Learned estimates of DFT results for materials that may not exist (not first-principles results).

We ran ML-r2SCAN+rVV10 on BaY2Se2O2 in Cccm, no. 66 and found that its predicted smallest direct gap is 2.52 eV.
We ran ML-GW (G0W0@r2SCAN) on CaNiAs2O7 in P-1, no. 2 and found that its predicted smallest direct gap is 5.06 eV.
We ran ML-r2SCAN+rVV10 on Cs2NaCeCl6 in Fm-3m, no. 225 and found that its predicted smallest direct gap is 1.62 eV.
We ran ML-HSE06 on Se32H26F10N2O4 in P-1, no. 2 and found that its predicted smallest direct gap is 1.89 eV.
When Mg2Sn2TeO3 in P-1 is calculated with ML-HSE06, the predicted smallest direct gap is 1.63 eV.
When RaMg2H6 in C2/c, no. 15 is calculated with ML-r2SCAN, the predicted smallest direct gap is 3.49 eV.
When NaMnOF2 in Cmcm, no. 63 is calculated with ML-r2SCAN+U, the predicted smallest direct gap is 2.21 eV.
When Li3V(PS4)2 in C2/m, no. 12 is calculated with ML-r2SCAN+U, the predicted smallest direct gap is 1.07 eV.
When Nd3MnGaSe7 in P63, no. 173 is calculated with ML-HSE06 (remark: 4f levels left out), the predicted smallest direct gap is 2.53 eV.
When TmAlO3 in P-43m, no. 215 is calculated with ML-r2SCAN (remark: 4f levels left out), the predicted smallest direct gap is 5.92 eV.
When GdBiO4 in P4/nbm, no. 125 is calculated with ML-HSE06, the predicted smallest direct gap is 2.05 eV.
We ran ML-r2SCAN+U+rVV10 on RbGaMo2O8 in P-3, no. 147 and found that its predicted smallest direct gap is 4.47 eV.
We ran ML-HSE06 on Ba5SnS6 in C2/m, no. 12 and found that its predicted smallest direct gap is 2.94 eV.
When Hf2PoO6 in Pbcn, no. 60 is calculated with ML-HSE06, the predicted smallest direct gap is 4.35 eV.
When TiTl2W3CO14 in R3, no. 146 is calculated with ML-HSE06, the predicted smallest direct gap is 3.74 eV.
When ZrZn8Ga14Ge7N30 in Pmn21 is calculated with ML-r2SCANh, the predicted smallest direct gap is 2.80 eV.